Q: What does ML-r²SCAN give for Mn1 Ni1 Pt1 Ta1 in Pmmm?
A: The formation enthalpy is -0.43 eV per atom.